These calculated values have been blurred a little, so none is exact

Task: estimate the approximate HSE06 result for Al on C's site next to B on C's site in diamond.
Answer: binding energy, neutral complex from neutral partners 2.85 eV